1. Mo in Al at 400 K: ML-r2SCAN free energy of segregation to grain boundaries -0.4 eV
2. Mg in Pt at 400 K: ML-r2SCAN free energy of segregation to grain boundaries 0.0 eV
3. Ba in Pt at 400 K: ML-r2SCAN free energy of segregation to grain boundaries -2.0 eV
4. La in the Ag matrix (T = 800 K): ML-r2SCAN free energy of segregation to grain boundaries -0.9 eV
5. H in the Al matrix (T = 550 K): ML-r2SCAN free energy of segregation to grain boundaries -0.2 eV
6. B in the Ir matrix (T = 900 K): ML-r2SCAN free energy of segregation to grain boundaries -1.6 eV
7. Sb in the Cu matrix (T = 700 K): ML-r2SCAN free energy of segregation to grain boundaries -0.7 eV
8. Re in the Mo matrix (T = 550 K): ML-r2SCAN free energy of segregation to grain boundaries -0.3 eV
9. Hf in the Cu matrix (T = 800 K): ML-r2SCAN free energy of segregation to grain boundaries -0.8 eV
10. K in Co at 500 K: ML-r2SCAN free energy of segregation to grain boundaries -1.9 eV
11. Cr in the Ta matrix (T = 850 K): ML-r2SCAN free energy of segregation to grain boundaries -0.6 eV
12. Sb in Au at 500 K: ML-r2SCAN free energy of segregation to grain boundaries -0.4 eV
13. V-doped hcp-Co at 550 K: ML-r2SCAN free energy of segregation to grain boundaries -0.2 eV
14. Sn in the Cu matrix (T = 450 K): ML-r2SCAN free energy of segregation to grain boundaries -0.6 eV
15. Ru in Rh at 850 K: ML-r2SCAN free energy of segregation to grain boundaries -0.1 eV
16. Ru in the Ti matrix (T = 550 K): ML-r2SCAN free energy of segregation to grain boundaries -0.5 eV